Machine-learning estimates for materials that may not exist (not simulated directly):

formula, method, remark, equilibrium contact angle [degrees]
interface between palladium (111) and iridium monosilicide (010), ML-r2SCAN+rVV10, this method failed a lab check, 4
In(101) on CaMoO4(112) (scheelite structure), ML-r2SCAN+rVV10, this method failed a lab check, 100
interface between CuZn (110) and Si-terminated trimolybdenum silicide (110), ML-r2SCAN+rVV10, this method failed a lab check, 31
Tl(0001) on CaSnO3(001) (orthorhombic perovskite structure), ML-r2SCAN+rVV10, this method failed a lab check, 48